Surrogate-model predictions

1. monoclinic HfO2, Hf–K complex (Hf_O–K_Hf): estimated HSE06 hybrid DFT (remark: shallow levels aren't counted) charge-state transition level (−/2−) referenced to the VBM 4.49 eV
2. theta-Al2O3 (space group C2/m), Ga on Al's site next to interstitial Li: ML-predicted HSE06 hybrid DFT association energy (n-type limit, EF = Ec, energy released on pairing) 0.88 eV